Estimates, from a fitted model

# ML-estimated highest optical mode frequency [cm⁻¹]; ML-estimated linear thermal expansion coefficient [10⁻⁶/K]
Na<sub>10</sub>VFe<sub>3</sub>OF<sub>22</sub> = 673 22
LiBr<sub>0.85</sub>Cl<sub>0.15</sub> = 207 48
Ga5C3P = 760 10
YAl<sub>3</sub>Pr<sub>4</sub>Te<sub>12</sub> = 291 14
Al<sub>3</sub>CuC<sub>2</sub> = 740 9
Eu<sub>2</sub>ZnSn<sub>2</sub> = 170 18
W<sub>4</sub>N<sub>3</sub> = 617 6.1
CsFe(SeO<sub>4</sub>)<sub>2</sub> = 959 16